This document contains no calculations or measurements, only machine-learned estimates of what each named method would give. Some random noise has been added.

The surrogate r2SCAN relaxed adhesion energy (work per area to split the interface, minimized over which surface keeps the impurity) for Ta(110) on HfO2(101) (tetragonal zirconia structure) with Cl at 13.4 atoms per nm² trapped beneath the film (remark: not checked against measurements) is about 0.2 J/m2.
Surrogate r2SCAN predicts the best-site segregation energy (interface minus semiconductor interior) for the N_Si substitutional defect in the interfacial region of amorphous Ta0.9Nb0.1O2.5/Si(001) (remark: an idealized interface; a learned potential made the glass) to be -3.2 eV.
For N-ended tungsten carbide-type TaN(10-12) covered first with 0.92 ML of N and then with W(110) (remark: this method has passed no lab check, and failed one on pairs that react), surrogate r2SCAN+rVV10 gives the separation energy per unit area (after relaxation, impurity kept on the side that minimizes the energy) as 1.8 J/m2.
What does surrogate HSE06 give for the pair binding strength (energy by which the neutral pair lies below its separate neutral constituents) of an extra Ta atom between lattice sites with one Fe atom in an interstitial position as its nearest neighbour in Ge? 2.2 eV.
The defect-defect binding energy obtained with surrogate HSE06 for zinc-blende GaSb with interstitial C sitting right next to one Fe atom in an interstitial position (remark: all defects neutral) is 2.7 eV.
The short answer is that the surrogate r2SCAN relaxed work of separation (impurity left on the energetically preferred surface) for the Nb(110)/MgO(001) (rock salt structure) interface after the addition of 8.5 B atoms per square nanometre (remark: not checked against measurements) is 0.67 J/m2.
For reference, the surrogate r2SCAN segregation energy per atom (most stable interface position minus a position inside the semiconductor) for the Ag_i defect located at the Ge(001)/ErGa3 boundary (remark: an idealized interface) is about -2.22 eV.
